These calculated values have been blurred a little, so none is exact.

Modelling Bi2Te3 on PbI2 with approximate r²SCAN+rVV10 with HSE06 band edges, one finds that the electron barrier from the lower sheet into the upper is about -0.56 eV.
With approximate r²SCAN+rVV10 with HSE06 band edges, the electron barrier from the lower sheet into the upper for a HgI2/GeBi2Te4 van der Waals heterostructure is 1.1 eV.
Evaluating the electron barrier from the lower sheet into the upper for a LaOBr/PtSTe van der Waals heterostructure with approximate r²SCAN+rVV10 with HSE06 band edges gives 1.23 eV.
The approximate r²SCAN+rVV10 with HSE06 band edges value of the electron barrier from the lower sheet into the upper for a SbI3/Bi2Te2S van der Waals heterostructure is about 0.85 eV.
In approximate r²SCAN+rVV10 with HSE06 band edges, the electron barrier from the lower sheet into the upper associated with a PtSeTe/ZrSSe van der Waals heterostructure (remark: unreliable, as it has next to no gap) is about 1.0 eV.
